| Compound | Space group | Case | Theory | Remark | Result |
|---|---|---|---|---|---|
| MnRu2O6 | P-31m | - | ML-r2SCAN+U+rVV10 | without LO-TO splitting | highest-frequency Γ mode without LO–TO splitting 647 cm^-1 |
| SrMnAl3PRh2 | Cmmm | - | ML-DFT (r2SCAN) | - | predicted energy gap 0.00 eV |
| solid solution of phosphorus in nickel at a temperature of 800 K | - | - | ML-DFT (r2SCAN) | - | grain-boundary segregation free energy ΔG_seg -1.01 eV |
| PaOs4P12 | Im-3 | - | ML-DFT (r2SCAN) | - | predicted energy gap 0.00 eV |
| CuAu (001)/Ge2Sb2Te5 (0001) Schottky contact | - | - | ML-r2SCAN+rVV10 with HSE06 band edges | this method failed a lab check | electron barrier height -0.04 eV |
| β-cobalt metal | - | Ti in dilute solid solution | ML-DFT (r2SCAN) | - | solution energy referenced to the solute's elemental chemical potential -0.80 eV |
| NaTaMo5N8 | P-4m2 | - | ML-DFT (r2SCAN) | - | predicted energy gap 0.00 eV |
| CsAgH2Cl4 | I222 | - | ML-r2SCAN+rVV10 | - | electron band mass 0.49 m₀ |